| crystal | space group | method | result |
|---|---|---|---|
| Zn₁₁PdCa | C2/m, no. 12 | ML-r2SCAN | plasma frequency 5.74 eV |
| Sb₂Ge₅ | Pmmn, no. 59 | ML-r2SCAN, from the Fermi surface | mean plasma frequency 3.05 eV |
| Au4Pb3 | Cmcm | ML-r2SCAN | plasma frequency 4.81 eV |
| InPt₂Ba₂ | C2/c, no. 15 | ML-r2SCAN | plasma frequency 2.19 eV |
| Mo₂Re₄V | R3̄c, no. 167 | ML-r2SCAN | plasma frequency 5.10 eV |
| LaPdIn2 | Cmcm | ML-r2SCAN | plasma frequency 3.42 eV |
| Ir₃Cu₂Ca₂B₄ | Fmmm, no. 69 | ML-r2SCAN | plasma frequency 3.22 eV |
| BiNi₃PO | P2₁/m, no. 11 | ML-r2SCAN | plasma frequency 3.45 eV |